## Rb<sub>2</sub>Na<sub>2</sub>IrO<sub>4</sub>(10-2) [P2<sub>1</sub>/c], from the bulk band edges
ML-DFT-r2SCAN results
ionization potential: 2.37 eV

## Sr<sub>24</sub>B<sub>7</sub>N<sub>23</sub>(112) [P4mm], from the bulk band edges
ML-DFT-r2SCAN results
ionization potential: 1.94 eV

## NiCoCrO<sub>4</sub>(112) [P4<sub>1</sub>22], from the bulk band edges
ML-r²SCAN+U results
ionization potential: 5.61 eV

## Y2IrO6 [P21/c], (011) surface, from the bulk band edges
ML-DFT-HSE06 results
ionization potential: 6.85 eV

## Ba<sub>3</sub>Sc(CO<sub>3</sub>)F<sub>7</sub>(010) [Cmcm], from the bulk band edges
ML-DFT-HSE06 results
ionization potential: 7.87 eV

## PdO [P42/mmc], (101) surface, from the bulk band edges
ML-DFT-r2SCAN results
ionization potential: 5.39 eV

## PbHf(BO<sub>3</sub>)<sub>2</sub>(0001) [R-3], from the bulk band edges
ML-DFT-HSE06 results
ionization potential: 6.02 eV

## LiZn<sub>2</sub>AsSe<sub>2</sub>(116) [I-4m2], from the bulk band edges
ML-DFT-r2SCAN results
ionization potential: 5.17 eV